C25H20Cl4O8S4Si (I-4) / ML-r2SCAN+rVV10 / effective mass of a hole (m*h) 15.6 m_e
RbScSb2O7 (Imma) / ML-r²SCAN / effective mass of a hole (m*h) 2.66 m_e
CuGa2AsTe2 (I-4m2) / ML-HSE06 with spin-orbit coupling where it matters, averaged at 300 K, over all directions / average hole effective mass (HSE06) 0.37 m_e
Ca2ZnMoN4 (Pmmn) / ML-r²SCAN / effective mass of a hole (m*h) 1.43 m_e
Cs2Li2ThTe4 (C2/m) / ML-r2SCAN+rVV10 / effective mass of a hole (m*h) 1.08 m_e
MgIBr (P21/c) / ML-r2SCAN+U+rVV10 / effective mass of a hole (m*h) 1.79 m_e
Co3Ga4(PO4)6 (P-1) / ML-r2SCAN+U / effective mass of a hole (m*h) 18.2 m_e
ZnMnO2 (Pna21) / ML-r2SCAN+U / effective mass of a hole (m*h) 3.5 m_e
Na2CuMoS4 (Cc) / ML-r2SCAN+rVV10 / effective mass of a hole (m*h) 4.0 m_e
Cs2LiLaI6 (Fm-3m) / ML-r2SCAN+rVV10 / effective mass of a hole (m*h) 1.18 m_e
Sc2SeS2 (C2/m) / ML-r²SCAN / effective mass of a hole (m*h) 0.57 m_e
ordered PBr0.5Cl0.5 (Cmc21) / ML-r2SCAN+rVV10 / effective mass of a hole (m*h) 1.23 m_e